# Output of a DFT surrogate for known or invented materials

Ba3In2(PO4)4 (P21/c, #14) by ML-DFT (r2SCAN) => elastic constant C13 46 GPa
strontium yttrium tantalate (P4/mmm, #123) by ML-DFT (r2SCAN) => elastic constant C13 73 GPa
TaSbO4 (C2/c) by ML-DFT (r2SCAN) => elastic constant C13 61 GPa
PdIn2 (I4/mmm) by ML-DFT (r2SCAN) => elastic constant C13 65 GPa